Machine-learning estimates, not calculations

{"formula": "4H-SiC", "sg": "P6_3mc", "case": "Mg–vacancy pair moving on the Si sublattice, q = +2", "xc": "ML-r2SCAN", "migration barrier [eV]": 4.54}